Surrogate-model predictions

- fluorite CeO2, C on O's site next to Sn on Ce's site: ML-estimated HSE06 stabilization energy of the pair in C_O(+4) + Sn_Ce(0) → C_O–Sn_Ce(+4) 1.44 eV